# A fitted model's guesses for materials that may not exist (not calculations)

Formula	Symmetry	Functional	Predicted band gap [eV]
Hf3ZrAu	Pm	ML-DFT-r2SCAN	0.00